Neither calculated nor measured, every value below is a machine-learned model's estimate of what the named method would find. Some random noise has been added.

Using estimated r²SCAN, we find that the work of separation after relaxation for the antimony (0001)/TaN-terminated ε-Fe2N-type ditantalum nitride (-12-11) boundary decorated with 5.9e14 atoms/cm² of O (remark: not checked against measurements) is 0.5 J/m².
In this work, the pairing energy for neutral defects (> 0 is attractive) for the Bi-F pair (Bi(Ti)–F(O)) in anatase O₂Ti at the estimated HSE level is about 1.68 eV.
The estimated HSE binding energy (neutral pair from neutral constituents, energy cost of separating the pair) for B on Ge's site next to H on Si's site in zinc-blende SiGe (F-43m, an ordered alloy) is 0.4 eV.
Turning to B-terminated aluminium diboride-type yttrium diboride (0001) covered first with N at a coverage of 2/3 ML and then with nickel monoaluminide (110) (remark: this method has passed no lab check, and failed one on pairs that react), the estimated r²SCAN+rVV10 relaxed interfacial work of separation amounts to about 1.78 J/m².
As for an overlayer of rhodium (111) on antifluorite-type lithium oxide (111) with 8.6 atoms/nm² of N at the buried interface (remark: this method failed a lab check: a work of adhesion's change between two substrates), the separation energy per unit area (after relaxation, impurity kept on the side that minimizes the energy) with estimated r²SCAN+rVV10 comes out at 0.6 J/m².
For an interface holding H impurities at 7.0e14 cm⁻² between ruthenium (0001) and MnP-type iridium monosilicide (011) (remark: not checked against measurements), the relaxed work of adhesion expected from estimated r²SCAN is 2.4 J/m².
Q: What is the estimated HSE E_bind (neutral pair from neutral constituents, positive = bound) for Be at a substitutional site adjacent to interstitial Fe in α-Ge? A: 1.8 eV.
Entry for platinum (001)/lithium niobate-type lithium niobate (11-20) with a sheet density of 1.3e15 Zr atoms per cm² between film and substrate (remark: not checked against measurements): estimated r²SCAN work of separation = 3.28 J/m².
In the case of a vacancy of La next to Ag on Al's site in rhombohedral LaAlO3 (R-3c), the E_b (neutral defects, positive means attraction) from estimated HSE is about -0.4 eV.
For the defect binding energy (pair and separate parts all uncharged, positive means bound) for a complex of the Cu adatom and the As_W substitutional defect at nearest-neighbour separation in single-layer tungsten disulfide, the estimated HSE value is 3.0 eV.
Estimated binding energy Eb for neutral pair from neutral constituents (positive = bound) for interstitial Zr complexed with interstitial Ru in tetragonal GeO2 (estimated HSE): about -0.16 eV.
Result for a vacancy of N next to Sr on Al's site in wurtzite AlN (P63mc), estimated HSE level, E_bind for neutral pair from neutral constituents (positive if bound): about 5.40 eV.
